# ML estimates

crystal	space group	case	theory	result
Lu3Nd4Sn4	Immm	(011) surface	ML-RPBE	adsorption energy of O by RPBE -2.93 eV
NiCa₂Si₃	No. 191	(10-10)-oriented surface	ML-RPBE	adsorption energy of H by RPBE -0.48 eV
AlCr₄B₆ MAB phase	-	(511)-oriented surface	ML-RPBE	adsorption energy of CO by RPBE -1.45 eV
Th2Cu2Hg	P4/mbm	(201) surface	ML-RPBE	adsorption energy of N by RPBE -2.15 eV
Au₆Ga₇	No. 166	(0001)-oriented surface	an ML model of the study of adsorption in HSE06+D4 (starting from r2SCAN's structures)	adsorption energy of H by HSE06+D4 0.03 eV
Er10Hf3Se3S15	P63/m	(30-31) surface	ML-DFT-r2SCAN	adsorption energy of H by r2SCAN -0.92 eV
ZnPd₂In	No. 62	(101)-oriented surface	ML-RPBE	adsorption energy of S by RPBE -0.60 eV
Ga₃Co₆Cd₄Ba₂	No. 187	(0001)-oriented surface	ML-DFT-r2SCAN	adsorption energy of CH3 by r2SCAN 0.43 eV
PdOsO4	I-4	(102) surface	ML-DFT-r2SCAN	adsorption energy of NH3 by r2SCAN -1.66 eV
SrNa₄Si₂Te₆	No. 5	(101)-oriented surface	ML-RPBE	adsorption energy of N by RPBE 1.37 eV
AlPd₂	No. 62	(210)-oriented surface	ML-DFT-r2SCAN	adsorption energy of OH by r2SCAN -0.88 eV
Al₂Ir₂Fe₂TiZr	No. 2	(010)-oriented surface	an ML model of the study of adsorption in HSE06+D4 (starting from r2SCAN+rVV10's structures)	adsorption energy of CO by HSE06+D4 -2.60 eV
SnFe₂Ge	No. 4	(010)-oriented surface	an ML model of the study of adsorption in HSE06 (starting from r2SCAN's structures)	adsorption energy of O by HSE06 0.29 eV
Pt5Zn4	I4/mmm	(301) surface	ML-RPBE	adsorption energy of OH by RPBE 0.34 eV
Cu4AlGa	C2/m	(11-2) surface	ML-DFT-r2SCAN	adsorption energy of H by r2SCAN -0.17 eV
KCsAs	No. 166	(0001)-oriented surface	an ML model of the study of adsorption in HSE06 (starting from r2SCAN+rVV10's structures)	adsorption energy of O by HSE06 0.47 eV
MgIr6Ge3As	P-6m2	(21-31) surface	ML-DFT-r2SCAN	adsorption energy of CO by r2SCAN -2.54 eV
Cu₉ZrMg₂	No. 166	(01-12)-oriented surface	ML-RPBE	adsorption energy of H by RPBE -0.53 eV
CoFe₉Sc₇As₈	No. 129	(001)-oriented surface	ML-DFT-r2SCAN	adsorption energy of F by r2SCAN -2.23 eV
NbTi₂C₃	No. 71	(111)-oriented surface	ML-RPBE	adsorption energy of N by RPBE 0.07 eV
FeSrSi₂O₆	No. 61	(001)-oriented surface	ML-DFT-r2SCAN	adsorption energy of F by r2SCAN -1.24 eV
BiPd₂Y₂	No. 65	(151)-oriented surface	ML-RPBE	adsorption energy of S by RPBE -2.15 eV
MnNiC₄N₄	No. 63	(001)-oriented surface	an ML model of the study of adsorption in HSE06 (starting from r2SCAN+rVV10's structures)	adsorption energy of CO by HSE06 -0.03 eV
In₃CaLa₅	No. 193	(11-22)-oriented surface	ML-RPBE	adsorption energy of OH by RPBE -2.25 eV
Ce2H4Se	R-3m	(01-12) surface	an ML model of the study of adsorption in HSE06+D4 (starting from r2SCAN's structures)	adsorption energy of N by HSE06+D4 0.08 eV
Co₂Fe₂Ge	No. 166	(10-11)-oriented surface	ML-RPBE	adsorption energy of N by RPBE -0.35 eV
HfPbO₄	No. 88	(001)-oriented surface	an ML model of the study of adsorption in HSE06 (starting from r2SCAN's structures)	adsorption energy of NH3 by HSE06 -1.17 eV
Sc3Ga2C	P4132	(110) surface	ML-RPBE	adsorption energy of O by RPBE -2.65 eV
CdPtLu	No. 216	(111)-oriented surface	ML-RPBE	adsorption energy of C by RPBE 3.54 eV
WNbTa₆	No. 65	(110)-oriented surface	ML-RPBE	adsorption energy of O by RPBE -2.31 eV
Ir₇Ni₃	No. 38	(010)-oriented surface	an ML model of the study of adsorption in HSE06 (starting from r2SCAN's structures)	adsorption energy of F by HSE06 -0.07 eV
HgZn2Se3	Cc	(010) surface	ML-BEEF-vdW, on RPBE's structures	adsorption energy of CO by BEEF-vdW -0.24 eV